Ba3Sn2 (P43212, no. 96), C substitutional on Sn, growth conditions giving the lowest defect formation energy by ML-r²SCAN with HSE06 band edges (remark: further charges may be stable) → defect formation energy ΔHD,q (q = +1, EF = EV) 3.39 eV
K4Y2ZrSn2As4O17 (R3) by ML-r²SCAN+SOC → CB spin splitting 1.8 meV
UNi2B2C (I4/mmm), (101) surface by ML-r2SCAN → mean tensile surface stress (τ11 + τ22)/2 0.92 N/m
Sc5Ga6Zn (Immm, no. 71) by ML-r2SCAN → worst-axis resistivity scaling figure of merit ρ0 × λ 22.6 ×10⁻¹⁶ Ω m²
LiCu2NpO6 (C2/m, no. 12) by ML-r²SCAN shifted to the HSE06 gap → linear absorption coefficient (direct transitions, 589 nm) 0.1 per μm
Li8LaPd7 (I4/mmm, no. 139) by ML-r2SCAN → hyperbolic bandwidth 0.000 eV
C8H15ClN4O3 (P-1, no. 2) by ML-r²SCAN+rVV10 shifted to the HSE06 gap → photovoltaic efficiency limit of a 0.5 μm film from direct optical transitions 0.1 %
InGa3P4 (P-43m, no. 215), Ca substitutional on In by ML-r²SCAN, against HSE06's band edges → deepest defect transition level, from the nearer of the VBM and CBM 0.303 eV
TcCl (P-3m1, no. 164) by ML-r²SCAN+rVV10 → K 32 GPa
Sr2Ti14Nb2Zn15Pt (P-3m1) by ML-r2SCAN → volume-normalized absorption cross section of a small nanosphere in water (700–1350 nm) 4.41 μm²/μm³
chalcopyrite MnSnAs2 by ML-r²SCAN+rVV10 shifted to the HSE06 gap → long-wavelength Δn 0.042
NaEuAs (Pnma, no. 62) by ML-r2SCAN → spin polarization at the Fermi level 100 %
ScIrSn4 (Cmmm) by ML-r2SCAN → lowest principal unscreened plasma frequency 3.08 eV
RaCr6Se8 (R-3) by ML-r2SCAN → vF,rms 1.38 ×10⁵ m/s
ZrNi2AsP (Pm, no. 6) by ML-r2SCAN → resistivity × MFP along the best axis 18.1 ×10⁻¹⁶ Ω m²
MgHfO(GeO4) (C2/c, no. 15) by ML-r2SCAN → predicted band gap volume deformation potential -2.94 eV